Estimated by a model fitted to DFT

Q: What does surrogate r2SCAN+rVV10 give for Bi2Ru2O7(100) on a Cu3Au(100) substrate?
A: The interfacial work of separation is 1.8 J/m².

Q: What does surrogate r2SCAN+rVV10 give for CuZn(110)/4H-structured SiC(10−10) (remark: this method failed its lab check)?
A: The interfacial work of separation is 2.6 J/m².

Task: estimate the surrogate r2SCAN+rVV10 result for NaHoS2(10-14) on a t-HfO2(001) substrate.
Answer: interfacial work of separation 0.7 J/m²

Q: What does surrogate r2SCAN+rVV10 give for Fd-3m HfW2(100) on Pnma SrCaSn(001) (remark: this method failed a lab check: work of separation)?
A: The interfacial work of separation is 2.2 J/m².

Task: estimate the surrogate r2SCAN+rVV10 result for I-43d Cu15Si4(110) on Fm-3m Li2S(110) (remark: this method failed a lab check: work of separation).
Answer: interfacial work of separation 1.1 J/m²

Q: What does surrogate r2SCAN+rVV10 give for hexagonal C(0001) on a BaSnO3(110) substrate (remark: this method failed a lab check: work of separation)?
A: The interfacial work of separation is 0.4 J/m².

Task: estimate the surrogate r2SCAN+rVV10 result for Y(0001) on TiO2(101) (anatase structure) (remark: this method failed a lab check: a work of adhesion's change between two substrates).
Answer: interfacial work of separation 2.9 J/m²

Task: estimate the surrogate r2SCAN+rVV10 result for TaAs(101) on a CaTe(100) substrate (remark: this method failed a lab check: work of separation).
Answer: interfacial work of separation 0.6 J/m²

Q: What does surrogate r2SCAN+rVV10 give for I41md TaP(101) on P63/mmc Nb2AlC(0001)?
A: The interfacial work of separation is 4.6 J/m².

Task: estimate the surrogate r2SCAN+rVV10 result for CuAu(101) on CaTiO3(001) (orthorhombic perovskite structure) (remark: this method failed a lab check: a work of adhesion's change between two substrates).
Answer: interfacial work of separation 0.8 J/m²

Task: estimate the surrogate r2SCAN+rVV10 result for Pm-3m HoMg(100) on P6/mmm TaB2(0001).
Answer: interfacial work of separation 4 J/m²

Task: estimate the surrogate r2SCAN+rVV10 result for P-6m2 WN(0001) on Fm-3m CoSi2(111).
Answer: interfacial work of separation 4.9 J/m²